These calculated values have been blurred a little, so none is exact

{"compound": "monoclinic HfO2", "space_group": "P21/c", "system": "nearest-neighbor pair of a Sr_Hf substitution and C substituting for O", "method": "approximate HSE06", "remark": "C_O–Sr_Hf(+4) may not be converged; the host may rearrange around C_O(+6); C_O(+6) may not be converged; the host may rearrange around Sr_Hf(+2)", "binding energy when E_F lies at the host's own trapped hole's level [eV]": 0.66}